Machine-learned estimates follow: all values approximate what the named method would give, and none is a calculation or measurement. Some random noise has been added.

Next is Mg on Ge's site next to Mn on Ge's site in diamond-cubic Ge (Fd-3m), where surrogate hybrid DFT (HSE06) puts the binding energy (positive if they attract) (between neutral defects) at 0.5 eV.
Surrogate hybrid DFT (HSE06) E_bind (energy cost of separating the pair) for neutral defects for Be on Al's site next to interstitial Ag in wurtzite AlN (P63mc): 6.24 eV.
Checked the surrogate DFT (r2SCAN) relaxed work of separation (impurity left on the energetically preferred surface) for the Ag (111)/ZrO₂ (1̄11) (baddeleyite type) stack with 6.0 atoms of oxygen per square nanometre between the layers (remark: not checked against measurements) and got 1.0 J/m^2.
Applied to a H–Mn defect pair (H_Ge–Mn_Ge) in germanium, surrogate hybrid DFT (HSE06) gives the binding energy (positive if they attract) (between neutral defects) as about 1.3 eV.
What does surrogate DFT (r2SCAN) give for the dopant segregation energy (positive if the dopant prefers the semiconductor interior to every interface site) of interstitial molybdenum where NbGe₂ (CrSi2 type) meets SiGe (110) (remark: an idealized interface)? -2.6 eV.
